Surrogate-model predictions (not simulated directly):

Calculations on Pm-3m HoMg(110) on F-43m BAs(110) with ML-r2SCAN+rVV10 (remark: this method failed a lab check) yield a work of separation (WoS) of 2.60 J/m2.

With ML-r2SCAN+rVV10, we obtain for P6/mmm LaCu2(10-11) on Fm-3m PtSn2(111) (remark: this method failed a lab check) a work of separation (WoS) of 1.91 J/m2.